These calculated values have been blurred a little, so none is exact

With approximate HSE06, we obtain for Lu on the Hf sublattice and substitutional Mg on the Hf site side by side in monoclinic HfO2 (remark: the host may rearrange around Lu_Hf–Mg_Hf(-1)) a pair binding energy at total charge -1 of 0.3 eV.
With approximate HSE06, we obtain for the S_O-S_O pair in α-quartz SiO2 (remark: at or just beyond a band edge in HSE06) a ε(0/-1) above the valence band maximum of 7.95 eV.
Calculations on arsenic substituting for silicon next to zinc replacing a silicon atom in silicon with approximate HSE06 yield a thermodynamic charge transition level (0/-1) from the valence band of 0.69 eV.
With approximate r2SCAN, we obtain for the Ca_Al-V_Al pair with charge -4 in Al2O3 (C2/m) (θ-phase) (remark: r2SCAN's barrier changed by +0.33 eV from the smaller supercell to the larger, so it may not be converged in the cell's size) a migration enthalpy (along [0 1 0]) of 3.26 eV.
Calculations on Si on Hf's site next to W on Hf's site in HfZrO4 (Pc) (an ordered alloy) with approximate HSE06 (remark: some electrons of Si_Hf–W_Hf(-3) may be the host's own) yield a depth of the -1/-3 level below the CBM of 0.48 eV.